Estimates, from a fitted model

For each compound: ML-estimated highest phonon frequency [cm-1]; ML-estimated temperature of fusion [kelvin]; ML-estimated formation enthalpy [eV/at.]; ML-estimated volume per atom [Å³ per atom]; ML-estimated Debye θ [K]
K$_2$NaIn$_{0.99}$Ga$_{0.01}$F$_6$ = 534 1326 -3.00 15.51 340
Ga$_{1.42}$Fe$_{0.58}$O$_3$ = 749 1744 -2.06 10.23 590
Fm-3m LuRe = 157 2342 -0.10 19.77 220
FO$_5$Sn$_3$V = 797 1102 -1.97 15.79 270
C$_2$MnNa = 1210 1430 0.08 12.42 490
Li$_2$O$_3$Se = 847 904 -1.77 11.80 390
KMoNO = 869 1460 -1.23 14.37 410
AgITe$_2$ = 161 702 -0.14 32.6 130
Si$_{5.7}$P$_{0.3}$F$_4$O$_2$ (No. 14) = 922 841 -1.94 16.80 370
Cs$_3$Nb$_4$O$_{34}$V$_9$ = 1008 1340 -2.55 15.96 340
Lu0.19Ce0.81VO4 = 883 1997 -3.18 14.38 400
LuNaO$_8$W$_2$ = 924 1523 -2.66 12.21 320
Cr$_2$NaO$_8$Rb$_3$ = 943 1061 -2.07 17.32 270
NiTa$_2$Te$_5$ = 227 1394 -0.41 25.8 160
B$_2$CsRu (No. 131) = 1033 1589 -0.08 20.5 250
Hf$_2$NaO$_{12}$P$_3$ = 1236 1770 -3.05 13.91 460
H$_9$KN$_4$SeTi = 3067 590 -0.50 11.19 330
Hg0.95Zn0.05N2 = 1358 635 0.30 19.35 160
KSn2I5 = 134 617 -0.78 38.8 120
Sr9PrW2O12 = 568 1993 -2.82 16.57 350
GdHfSi$_2$ = 386 2194 -0.84 19.18 360
LiAlH$_2$CO$_5$ = 3304 846 -2.07 9.32 550
LiBr$_{0.82}$I$_{0.18}$ = 197 782 -1.73 22.5 240
Au$_4$Sn$_4$Y$_3$ = 180 1461 -0.73 22.7 230